Estimates, from a fitted model

compound | ML-estimated high-frequency permittivity
Cd2Si 17
Ba0.3Sr0.7O 3.6
ZnTl2SnS4 7.1
RbEu2F7 2.3
Ba2O5S 2.9
S3Tl2 7.7
Fe0.2Mn0.8S 6.9
ErGaS3 5.6
Ga3O6Yb 3.5
CMg2 7.7
BeF3Rb 1.8
AsN 6.9
F9Ir2K3 2.5
BiFeTeSe2 (R-3m) 18
GeSiP4Cd2 10